According to ML-LDA, cubic Mg6Ti9SiSn2 (space group F-43m, cubic) has a bulk modulus of 93 GPa.